Neural-network predictions for real and hypothetical materials (not simulated directly)

(01-12) rhombohedral SrRu2O8 surface (R-3)
functional: ML-DFT-r2SCAN
workfunction: 6.0 eV

CdGa2Te4 (I-4), at 300 K
functional: ML-r²SCAN+rVV10
monoisotopic lattice thermal conductivity: 4 W/m·K

Bi-doped hcp-Co at 800 K
functional: ML-DFT-r2SCAN
Gibbs free energy of grain boundary segregation: -0.9 eV

rhombohedral Y6MgSn2S14 (R32), absolute temperature 300 K
functional: ML-r²SCAN+rVV10
monoisotopic lattice thermal conductivity: 1.2 W/m·K

cubic LaP (100) with a cubic Co2FeAl (110) overlayer
functional: ML-r²SCAN+rVV10
remark: this method failed a lab check
work per unit area to separate the interface into two free surfaces: 2.1 J/m2

tetragonal BeTe (beryllium telluride) (P42/mnm), N replacing Te (NTe)
functional: ML-r²SCAN with HSE06 band edges
remark: further charges may be stable
acceptor ionization energy (0/1−): 0.1 eV

rhombohedral ZnIn4P4S (R3m)
functional: ML-r²SCAN+rVV10, without spin-orbit coupling, averaged at 300 K, over all directions
average hole effective mass: 0.6 m0

trigonal AgPbGaF6 (P-31c)
functional: ML-r²SCAN+U and HSE06
ion-clamped dielectric constant: 2.5

orthorhombic ZrO(CO3) (zirconyl carbonate) (Pbca)
functional: ML-r²SCAN+rVV10
valence-band hole effective mass: 3 m0

Ga13Mg2 (P-1)
functional: ML-r²SCAN+rVV10
bulk modulus K: 59 GPa

monolayer PdS2 on graphite
functional: ML-r²SCAN+rVV10
rigid work of separation: 0.3 J/m2

melt-quenched amorphous SiMgTiOx (Si:Mg:Ti = 77:15:8)
functional: an ML model of a learned potential
mass density (ρ): 2.3 g/cm³

cubic ordered Mg0.25Cd0.75O (P-43m), vanadium replacing Mg
functional: ML-DFT-HSE06
remark: further charges may be stable
ε(1+/0) − Ev: 2.1 eV

amorphous Si47Ti33Dy20 oxide
functional: ML-DFT-r2SCAN
remark: a learned potential made the glass
formation energy: -3.1 eV atom⁻¹

amorphous Ti59As41 oxynitride with 21% N
functional: an ML model of a learned potential
mass density (ρ): 4.3 g/cm³

orthorhombic Zn2SiO4 (zinc silicate) (Pnma), Zn self-interstitial (Zn_i), in the growth environment that most promotes this defect
functional: ML-r²SCAN with HSE06 band edges
remark: further charges may be stable
defect formation energy at mid-gap: 0.5 eV